## AgC4O2Cl2 in P21/c
ML-r2SCAN+rVV10 results
m_h*: 3.07 m_e

## Mg3ZnTe4 in Pmn21, (010) surface
ML-r²SCAN results
E_ads of OH (r2SCAN): 0.40 eV

## copper niobium sulfide in P-43m, point defect F_{S}
ML-r2SCAN with HSE06 band edges results
remark: further charges may be stable
trap level E_t − E_v (+1/0): 1.73 eV

## non-crystalline (HfO2)0.77(In2O3)0.07(SnO2)0.107(ZnO)0.053
ML-r²SCAN results
remark: a learned potential made the glass
static relative permittivity: 18.1